Q: What does ML-r2SCAN+rVV10 give for Fr2PdS2 (space group Immm)?
A: The electron band mass is 1.1 m_0.

Q: What does ML-r²SCAN give for manganese in silver at 500 K?
A: The Gibbs free energy of grain boundary segregation is 0.0 eV.

Q: What does ML-r2SCAN+rVV10 give for a neutral missing O atom (V_O) in NbTlSi2GeO6 (space group I4_1/a) (in the oxygen-rich limit)?
A: The E_form is 5.3 eV.

Q: What does ML-r2SCAN+rVV10 give for a VTe2 contact to single-layer SnSe?
A: The unrelaxed interfacial cleavage energy is 0.4 J/m2.

Task: estimate the ML-r²SCAN result for the Cd2TeSe(102) surface (space group I-42d).
Answer: *CO adsorption energy ΔE from r2SCAN -0.3 eV

Task: estimate the ML-r²SCAN result for the ZrSn2O6(210) surface (space group Pmn2_1).
Answer: surface energy 1.5 J/m2

Task: estimate the ML-r2SCAN with HSE06 band edges result for La at the Sr position (La_Sr) in SrGaTaO5 (space group C2/c) (at the defect's most favorable μ limit) (remark: further charges may be stable).
Answer: defect formation energy at mid-gap -0.9 eV

Task: estimate the ML-r²SCAN result for Ba4Ag24AsP7 (space group Immm).
Answer: plasma frequency ωp 2.6 eV

Q: What does ML-r²SCAN give for Rb6BeB2CO9 (space group R-3c)?
A: The isotopically pure average lattice thermal conductivity at 300 K (r2SCAN, BTE) is 0.6 W/mK.

Q: What does an ML model of a dielectric-dependent hybrid+SOC give for the junction between SrxPb1−xTiO3 (x = 0.5) and AgNbxSb1−xO3 (x = 0.25) grown on KSbO3(001) (remark: this method failed a lab check)?
A: The valence band offset Ev(Sr0.5Pb0.5TiO3) − Ev(AgNb0.25Sb0.75O3) is 0.6 eV.

Task: estimate the ML-r2SCAN+rVV10 result for a CuZn(110)/Pt2Si(100) (ThH2 structure) stack (remark: this method failed a lab check).
Answer: interfacial cleavage energy 3.0 J/m2

Q: What does ML-r2SCAN+rVV10 give for Zr2WSe7 (space group P-3m1)?
A: The E_f is -1.0 eV per atom.